ML estimates for known or invented materials (not simulated directly):

With ML-DFT-r2SCAN, we obtain for tetragonal Ta8Se (I4/mmm) an Im ε_inter at ħω = 0.75 eV of 60.

Calculations on tetragonal Sr8MgSe4 (I4/m) with ML-r²SCAN+rVV10 yield a reflectivity (550 nm) of 28.0 %.

Calculations on tetragonal TiBe2Si2 (P4/mmm) with ML-DFT-r2SCAN yield a Young modulus of 204 GPa.

Calculations on orthorhombic NaAuSF8 (Amm2) with ML-r²SCAN + SOC yield an Eg (r2SCAN+SOC) of 2.32 eV.